compound, symmetry, functional, result
GeTiO4, I41/amd, "ML-r²SCAN, of the electrons alone, at long wavelengths", birefringence 0.104
SrTiAl3, I4mm, ML-DFT-r2SCAN, absorption of a small sphere in water (700 to 1350 nm) 4.92 μm²/μm³